# Predictions of a model fitted to DFT for real and hypothetical materials

Calculations on Ni2LuNbO6 [P21/c] with ML-DFT-r2SCAN yield a conduction-band polaron binding energy of 269 meV.

With ML-r2SCAN+rVV10 and r2SCAN, we obtain for ordered In0.875Ga0.125Te [F-43m] a conduction-band polaron binding energy of 8 meV.

Calculations on Sr2SnSe4 [Ama2] with ML-r2SCAN+rVV10 and r2SCAN yield a conduction-band polaron binding energy of 31 meV.

With ML-DFT-r2SCAN, we obtain for AuSiAs [Cmc21] a conduction-band polaron binding energy of 0 meV.

Calculations on LaGe3N5 [P212121] with ML-DFT-r2SCAN yield a conduction-band polaron binding energy of 64 meV.

With ML-r2SCAN+rVV10 and r2SCAN, we obtain for Te3P4 [Fdd2] a conduction-band polaron binding energy of 2 meV.

Calculations on Cs4Y8As4SeS7 [P-1] with ML-r2SCAN+rVV10 and r2SCAN yield a conduction-band polaron binding energy of 44 meV.

Calculations on LiInSiS4 [I-4] with ML-DFT-r2SCAN yield a conduction-band polaron binding energy of 45 meV.

With ML-r2SCAN+rVV10 and r2SCAN, we obtain for SrAg2GeSe2S2 [F-43m] a conduction-band polaron binding energy of 17 meV.

Calculations on LiCd(SO4)F [Pnma] with ML-DFT-r2SCAN yield a conduction-band polaron binding energy of 180 meV.

Calculations on strontium magnesium tantalate (Sr3MgTa2O9) [C2/c] with ML-DFT-r2SCAN yield a conduction-band polaron binding energy of 226 meV.

Calculations on Ca2DyTaO6 [P21/c] with ML-DFT-r2SCAN yield a conduction-band polaron binding energy of 218 meV.